Output of a DFT surrogate.

ML-r2SCAN shifted to the HSE06 gap predicts that NaBH4 (space group P42/nmc) has an Abbe number (νd) of 54.

ML-r2SCAN+rVV10 shifted to the HSE06 gap gives Na5Li(C2O4)3 (space group P1) an Abbe number (νd) of 47.

ML-r2SCAN+rVV10 shifted to the HSE06 gap predicts that Cs2Hg2MnCl8 (space group C2/m) has an Abbe number (νd) of 27.

ML-r2SCAN+U shifted to the HSE06 gap predicts that Rb7Fe4F15 (space group P2_1/c, no. 14) has an Abbe number (νd) of 67.

ML-r2SCAN+rVV10 shifted to the HSE06 gap predicts that C28H32ZnO9 (space group C2, no. 5) has an Abbe number (νd) of 24.

ML-r2SCAN shifted to the HSE06 gap predicts that Rb3PdFTe2O6Cl2 (space group Cmc21) has an Abbe number (νd) of 23.

ML-r2SCAN shifted to the HSE06 gap predicts that Gd3AlO6 (space group Cmc2_1, no. 36) has an Abbe number (νd) of 50.

ML-r2SCAN shifted to the HSE06 gap + spin-orbit coupling gives Ba2GePoO6 (space group I-42d, no. 122) an Abbe number (νd) of 13.

ML-r2SCAN shifted to the HSE06 gap predicts that K2MgGeO4 (space group I-4, no. 82) has an Abbe number (νd) of 50.

ML-r2SCAN with independent particles and HSE06's gap predicts that Ra2AmSnO6 (space group Fm-3m, no. 225) has an Abbe number (νd) of 13.

ML-r2SCAN+rVV10 shifted to the HSE06 gap gives Fr2LiTaS4 (space group Fddd) an Abbe number (νd) of 16.

ML-r2SCAN shifted to the HSE06 gap predicts that BaNa6Y5C3F11 (space group R3, no. 146) has an Abbe number (νd) of 8.

ML-r2SCAN shifted to the HSE06 gap predicts that SrMg2CuF8 (space group Cmmm) has an Abbe number (νd) of 102.

ML-r2SCAN+U shifted to the HSE06 gap gives K6Mg4Ga3CoF23 (space group I4/mmm, no. 139) an Abbe number (νd) of 83.

ML-r2SCAN shifted to the HSE06 gap predicts that Rb2UTeO7 (space group P2_1/c, no. 14) has an Abbe number (νd) of 31.

ML-r2SCAN+U shifted to the HSE06 gap predicts that Co2Ni2AgH4F6 (space group P21) has an Abbe number (νd) of 37.